# ML estimates for materials that may not exist (not simulated directly)

O vacancy in La2Sn2O7 (space group Fd-3m) was studied in ML-DD-RSH-CAM (remark: further charges may be stable), where its trap depth E$_{c}$ − E$_{t}$ (+/0) equals 1.9 eV.

A H interstitial defect in Sc$_{2}$Se$_{3}$ (space group C2/m) was studied in ML-HSE06 (remark: further charges may be stable), where its trap depth E$_{c}$ − E$_{t}$ (+/0) equals 0.0 eV.

Within ML-HSE06, a F-on-S substitution in C$_{28}$H$_{28}$N$_{2}$NiO$_{2}$S$_{4}$ (space group P$\bar{1}$) (remark: further charges may be stable) is found to have a trap depth E$_{c}$ − E$_{t}$ (+/0) of 2.2 eV.

Pr on Zn's site in ZnGa3ON3 (space group P1) was studied in ML-HSE06 (remark: further charges may be stable; 4f levels left out), where its trap depth E$_{c}$ − E$_{t}$ (+/0) equals 0.0 eV.